Q: What does ML-r²SCAN give for HfMg4Be4Ge3O16 in #3?
A: The estimated bandgap energy is 4.8 eV.

Task: estimate the ML-r²SCAN result for ordered Zr3Ge1.5Si0.5 in #38.
Answer: estimated bandgap energy 0.0 eV

Task: estimate the ML-r²SCAN result for Zr6Ga8CoRh18N7 in #13.
Answer: estimated bandgap energy 0.0 eV

Q: What does ML-r²SCAN give for NaAcO2 in #141?
A: The estimated bandgap energy is 3.0 eV.